We used a machine-learned model to estimate what the named method would give for every value below; these are not calculations or measurements. Some random noise has been added.

The ML-predicted r2SCAN result for the work of separation of the Sb(0001)/baddeleyite-type HfO2(-111) interface with B at an areal density of 9.2 nm^-2 (remark: not checked against measurements) is about 0.2 J/m².
Turning to the Au(001)/Al-ended 211 MAX-type Nb2AlC(0001) interface after the addition of B at a coverage of 1/4 ML (remark: this method has passed no lab check, and failed one on pairs that react), the ML-predicted r2SCAN+rVV10 separation energy per unit area (after relaxation, impurity kept on the side that minimizes the energy) amounts to about 3.2 J/m².
Density functional theory with ML-predicted r2SCAN+rVV10 puts the relaxed work of adhesion for Cu(001) deposited over 0.19 ML of F on N-ended TaN(0001) (tungsten carbide structure) (remark: this method has passed no lab check, and failed one on pairs that react) at 2.18 J/m².
Estimated relaxed separation work (lower of the values for leaving the impurity on the film or on the substrate) for Au(001)/ReB2(10-10) (rhenium diboride structure) with an amount of C equivalent to 1 ML between film and substrate (remark: this method has passed no lab check, and failed one on pairs that react) (ML-predicted r2SCAN+rVV10): 1.2 J/m2.
